Surrogate-model predictions

Compound; Method; Remark; Work of separation [J/m²]
P63mc MoN(10-10) on Fm-3m Ir(110); ML-predicted r2SCAN+rVV10; -; 4.65
cubic CaO(100)/tetragonal BaS₃(100); ML-predicted r2SCAN+rVV10; -; 0.42
orthorhombic ScSi(010)/cubic InP(111)A; ML-predicted r2SCAN+rVV10; this method failed a lab check: work of separation; 1.55
orthorhombic Pd₇Se₄(100)/orthorhombic CaTiO₃(010); ML-predicted r2SCAN+rVV10; this method failed a lab check: work of separation; 1.05
cubic CsBr(110)/cubic Lu₂Sn₂O₇(110); ML-predicted r2SCAN+rVV10; -; 0.48
tetragonal MnF₂(110)/cubic SrS(100); ML-predicted r2SCAN+rVV10; -; 0.71
hexagonal Zn(10-10)/cubic NdCd(110); ML-predicted r2SCAN+rVV10; -; 1.86
orthorhombic Zr₃AlN(010)/orthorhombic W₂C(101); ML-predicted r2SCAN+rVV10; -; 4.93
hexagonal CaP(10-10)/rhombohedral RbErO₂(10-14); ML-predicted r2SCAN+rVV10; -; 0.92
rhombohedral RbTmO₂(0001)/tetragonal SrS₂(112); ML-predicted r2SCAN+rVV10; -; 0.4
trigonal HfTe₂(0001)/rhombohedral PdCoO₂(01-12); ML-predicted r2SCAN+rVV10; -; 0.54
cubic RbF(100)/tetragonal CaHCl(001); ML-predicted r2SCAN+rVV10; -; 0.19
P63/mmc Cr2AlC(0001) on Pm-3m TiRu(111); ML-predicted r2SCAN+rVV10; -; 4.73
Fm-3m Ir(110) on P63mc MoN(10-11); ML-predicted r2SCAN+rVV10; -; 4.34
hexagonal MoC(11-20)/tetragonal YSi₂(001); ML-predicted r2SCAN+rVV10; -; 3.48
orthorhombic LaRh(111)/tetragonal TiH₂(112); ML-predicted r2SCAN+rVV10; -; 2.21